Estimated by a model fitted to DFT

| formula | space group | case | method | remark | transition level above valence band (+2/+1) [eV] |
|---|---|---|---|---|---|
| monoclinic HfO2 | P21/c | Ca–C complex (Ca_Hf–C_Hf) | ML-estimated HSE06 | shallow levels aren't counted | 0.48 |